# ML estimates (not calculations)

| Compound | Symmetry | System | Method | Remark | VBM depth below vacuum [eV] |
|---|---|---|---|---|---|
| TlPbF3 | Amm2 | (010) slab | ML-r2SCAN+rVV10 | - | 6.06 |
| Mn2VF6 | P42/mnm | (111) slab | ML-r2SCAN+U | - | 4.39 |
| Sc(BrO3)(SeO4) | P3 | (01-11) surface | ML-r²SCAN | - | 7.91 |
| C6H14CuN4O12 | P-1 | (11-3) slab | ML-r²SCAN | - | 6.03 |
| CsNbTeO6 | Ima2 | (110) surface | ML-r²SCAN | - | 5.38 |
| K3AsO4 | P2/c | (10-1) slab | ML-r2SCAN+rVV10 | - | 4.35 |
| Li2CeCoO4 | I-42m | (101) slab | ML-r2SCAN+U+rVV10 | - | 4.50 |
| RbV(HPO3)2 | Cmc21 | (110) slab | ML-r2SCAN+U+rVV10 | - | 4.56 |
| LaAt2Cl | I4/m | (110) slab | ML-r2SCAN+rVV10 | - | 6.38 |
| RbKMnBr4 | P21/m | (120) slab | ML-r2SCAN+rVV10 | - | 5.83 |
| Mg5VCl12 | C2/m | (31-1) slab | ML-r2SCAN+U+rVV10 | - | 5.79 |
| VSiO3 | P-31m | (10-12) slab | ML-r²SCAN | - | 3.94 |
| AlIn10As3P8 | Pbcm | (010) surface | ML-r2SCAN+rVV10 | - | 5.24 |
| Rb2SnS4 | Pnma | (101) surface | ML-r²SCAN | - | 4.58 |
| KGeI3 | R3m | (11-20) slab | ML-r²SCAN | - | 5.57 |
| Rb2BaSiO4 | C2/m | (101) slab | ML-LDA | - | 3.71 |
| Ca2AlO2(BO3) | P21 | (100) surface | ML-r2SCAN+rVV10 | - | 5.70 |
| BaOsO4 | I41/a | (101) slab | ML-r2SCAN+rVV10 | - | 3.90 |
| La2Sn2O7 | C2/m | (20-1) surface | ML-r²SCAN | - | 6.25 |
| SrSm2Te4 | P2/m | (111) slab | ML-r2SCAN+rVV10 | 4f levels left out | 5.12 |
| Bi7V24AsO72 | C2 | (100) slab | ML-r²SCAN | - | 7.55 |
| YFeTeO6 | P312 | (11-22) slab | ML-r²SCAN | - | 5.98 |
| MgGaAlAs2S | P3m1 | (10-14) slab | ML-r²SCAN | - | 5.44 |
| Sm3BeAlO7 | P63 | (11-20) slab | ML-r2SCAN+rVV10 | 4f levels left out | 4.65 |
| RbHgTeF | Pmma | (111) slab | ML-r²SCAN | - | 4.59 |
| NaSi2P3 | C2/c | (21-1) surface | ML-r2SCAN+rVV10 | - | 4.84 |
| Li2BeGeS4 | I-42m | (001) slab | ML-r2SCAN+rVV10 | - | 4.75 |
| RbAc2SbSe2 | P-3m1 | (0001) surface | ML-r2SCAN+rVV10 | - | 1.60 |
| Mg2ZnW2TeO12 | P2/c | (010) slab | ML-r²SCAN | - | 7.35 |
| Th2HfTe6 | R-3 | (21-31) surface | ML-r2SCAN+rVV10 | - | 5.45 |
| LiF | Fm-3m | (110) surface | ML-r²SCAN | - | 8.06 |
| Rb2S | Fm-3m | (331) slab | ML-r²SCAN | - | 3.11 |